Machine-learning estimates, not calculations

Crystal; Symmetry; Case; Theory; Result
Si; -; interstitial Si neighboring a Cu interstitial; estimated HSE06; binding energy Eb for p-type limit, EF = Ev (isolated defects minus complex) -0.34 eV
rutile SnO2; P42/mnm; Ca on Sn's site next to Li on Sn's site; estimated HSE06; binding energy Eb for Ca_Sn^× + Li_Sn^• → (Ca_Sn–Li_Sn)^• (isolated defects minus complex) 2.21 eV
h-BN; P63/mmc; C on B's site next to Ca on B's site; surrogate HSE06; binding energy Eb for C_B^• + Ca_B^• → (C_B–Ca_B)^•• (isolated defects minus complex) 0.26 eV
alpha-SnO; P4/nmm; substitutional La impurity at the Sn site neighboring a substitutional In impurity at the Sn site; estimated HSE06; binding energy Eb for In_Sn′ + La_Sn′ → (In_Sn–La_Sn)′′ (isolated defects minus complex) -0.13 eV
zinc-blende ZnS; F-43m; interstitial Be next to interstitial Cu; surrogate HSE06; binding energy Eb for Be_i^•• + Cu_i^• → (Be_i–Cu_i)^••• (isolated defects minus complex) -0.66 eV
MgO; Fm-3m; S on O's site next to Zr on Mg's site; surrogate HSE06; binding energy Eb for S_O^× + Zr_Mg^•• → (S_O–Zr_Mg)^•• (isolated defects minus complex) 0.11 eV
m-HfO2; -; substitutional Mn impurity at the Hf site neighboring a substitutional C impurity at the O site; surrogate HSE06; binding energy Eb for C_O′ + Mn_Hf′′ → (C_O–Mn_Hf)′′′ (isolated defects minus complex) 0 eV
m-ZrO2; -; interstitial O neighboring a substitutional N impurity at the O site; ML-HSE06; binding energy Eb for N_O^•••• + O_i^• → (N_O–O_i)^••••• (isolated defects minus complex) 1.87 eV
cubic Sc2O3; -; missing Sc atom neighboring a substitutional P impurity at the O site; ML-predicted HSE06; binding energy Eb for neutral pair from neutral constituents (isolated defects minus complex) 7.1 eV
tetragonal TiSrO3; -; missing Ti atom neighboring a substitutional N impurity at the O site; ML-estimated HSE06; binding energy Eb for N_O^•••• + V_Ti′′′′ → (N_O–V_Ti)^× (isolated defects minus complex) 2.46 eV
bixbyite In2O3; -; Fe interstitial neighboring a substitutional Zn impurity at the In site; ML-predicted HSE06; binding energy Eb for Zn_In^× + Fe_i^••• → (Zn_In–Fe_i)^••• (isolated defects minus complex) 1.39 eV
anatase TiO2; -; substitutional Si impurity at the O site neighboring a substitutional Na impurity at the Ti site; ML-HSE06; binding energy Eb for Na_Ti′′′ + Si_O^•• → (Na_Ti–Si_O)′ (isolated defects minus complex) 1.34 eV
HfZrO4; Pc; Al on Zr's site next to a vacancy of Hf, an ordered alloy; ML-HSE06; binding energy Eb for Al_Zr′ + V_Hf′′′′ → (Al_Zr–V_Hf)′′′′′ (isolated defects minus complex) -0.07 eV
alpha-quartz SiO2; -; substitutional Zr impurity at the Si site neighboring a substitutional Sr impurity at the Si site; ML-estimated HSE06; binding energy Eb for Sr_Si′′ + Zr_Si^× → (Sr_Si–Zr_Si)′′ (isolated defects minus complex) 0.1 eV
cubic Y2O3; Ia-3; substitutional Ti impurity at the Y site neighboring a substitutional Ni impurity at the Y site; ML-estimated HSE06; binding energy Eb for Ni_Y^• + Ti_Y^• → (Ni_Y–Ti_Y)^•• (isolated defects minus complex) 0.24 eV
rutile GeO2; -; substitutional Sc impurity at the Ge site neighboring a substitutional F impurity at the O site; ML-HSE06; binding energy Eb for p-type limit, EF = Ev (isolated defects minus complex) 0.47 eV